These calculated values have been blurred a little, so none is exact

[approximate DFT-HSE06] m-hafnia, scandium–tungsten defect pair (Sc_Hf–W_Hf): pairing energy for Sc_Hf⁻ + W_Hf⁺ ⇌ (Sc_Hf-W_Hf)⁰ (positive means attraction) = 0.63 eV